ML estimates (not first-principles results)

Crystal, Symmetry, Method, Remark, Result
Ir3Fe2CrTa4Dy2, "P6_3/mmc, No. 194", ML-DFT-r2SCAN, 4f moments left out, electron spin polarisation at ε_F -2 %
WTi4C5, "P-3m1, No. 164", ML-DFT-r2SCAN, -, minimum plasma energy ħω_p 3.42 eV